A machine-learned model estimated all of the following values to approximate the stated functional; they are not calculations or measurements. Some random noise has been added.

We report the estimated r²SCAN relaxed separation energy per unit area for the Sn(100)/PdCoO$_2$(01$\bar{1}$2) (delafossite structure) boundary decorated with C at an areal density of 8.7 nm^-2 (remark: not checked against measurements) as 0.37 J/m2.
Applied to a film of Al(111) on HfC(110) (rock salt structure) with 0.61 ML of O at the interface (remark: this method has passed no lab check, and failed one on pairs that react), estimated r2SCAN+rVV10 gives the relaxed interfacial work of separation as 3.0 J/m2.
The relaxed film-substrate work of separation that estimated r2SCAN+rVV10 assigns to Fe(110) bonded to PdCoO$_2$(01$\bar{1}$2) (delafossite structure) with Cl at an areal density of 7.0 nm^-2 in between (remark: this method has passed no lab check, and failed one on pairs that react) is 0.3 J/m2.
The short answer is that the estimated r²SCAN film-substrate work of separation (including relaxation, with the impurity remaining on the surface where it is more stable) for the Au(001)-on-Y$_2$SiO$_5$($\bar{1}$11) (X2 oxyorthosilicate structure) interface carrying 13.2 atoms of Al per square nanometre (remark: not checked against measurements) is 0.60 J/m2.
Property: separation energy per unit area (after relaxation, impurity kept on the side that minimizes the energy); system: the CuZn(110)/Mo$_2$C(111) (ζ-Fe2N structure) stack with 5.4e14 atoms/cm² of H between the layers (remark: not checked against measurements); estimated r²SCAN value: about 1.89 J/m2.
Density functional theory with estimated r²SCAN puts the relaxed work of separation (cost per unit area of detaching the film, with the impurity on the more favourable face) for Rh(001) bonded to In$_2$O$_3$(110) (bixbyite structure) with O impurities at 1.1e15 cm⁻² in between (remark: not checked against measurements) at 0.20 J/m2.
Property: work of separation (relaxed separated slabs minus the joined interface, per unit area, with the impurity on its preferred side); system: Ag(111) in contact with SiO$_2$(111) (α-cristobalite structure) across an interface containing S at 1/2 monolayer coverage (remark: this method failed a lab check: a work of adhesion's change between two substrates); estimated r2SCAN+rVV10 value: 0.4 J/m2.
The estimated r²SCAN value of the relaxed work of separation (cost per unit area of detaching the film, with the impurity on the more favourable face) for Ba(110) on Sc$_2$O$_3$(110) (bixbyite structure) with S at a dose of 2.9e14 cm^-2 trapped beneath the film (remark: not checked against measurements) is about 0.9 J/m2.
Here the relaxed separation work for Ru(0001) bonded to Si$_3$N$_4$(10$\bar{1}$0) (β-silicon nitride structure) with a sheet density of 3.4e14 H atoms per cm² in between (remark: this method failed its lab check) is given by estimated r2SCAN+rVV10 as 1.7 J/m2.
Question: For Ta(110) bonded to Al$_2$O$_3$(100) (β-gallia structure) with 7.7 Cl atoms per square nanometre in between (remark: this method failed a lab check: a work of adhesion's change between two substrates), what is the work of adhesion (energy per area to part the interface into relaxed surfaces, leaving the impurity where the energy is lower) in estimated r2SCAN+rVV10? Answer: about 0.3 J/m2.
Estimated relaxed separation energy per unit area for the Ga(010)/CaTiO$_3$(001) (orthorhombic perovskite structure) interface with P at an areal density of 9.7 nm^-2 (remark: not checked against measurements) (estimated r²SCAN): 0.19 J/m2.
Our estimated r2SCAN+rVV10 estimate of the work of separation (relaxed separated slabs minus the joined interface, per unit area, with the impurity on its preferred side) for Nb(110) deposited over a sheet density of 9.3e14 P atoms per cm² on MgTiO$_3$(10$\bar{1}$4) (ilmenite structure) (remark: this method failed a lab check: a work of adhesion's change between two substrates) is 0.7 J/m2.
Our estimated r2SCAN+rVV10 estimate of the relaxed work of separation (impurity left on the energetically preferred surface) for Ta$_2$C(01$\bar{1}$2) (anti-CdI2 structure) covered first with 3/4 ML of F and then with Pd(111) (remark: this method has passed no lab check, and failed one on pairs that react) is 0.39 J/m2.
The estimated r2SCAN+rVV10 prediction for the work of adhesion (energy per area to part the interface into relaxed surfaces, leaving the impurity where the energy is lower) of the Rh(111)-on-WO$_3$(010) (monoclinic tungsten trioxide structure) interface carrying 5.4e14 atoms/cm² of Zr (remark: this method failed a lab check: a work of adhesion's change between two substrates) is 2.70 J/m2.
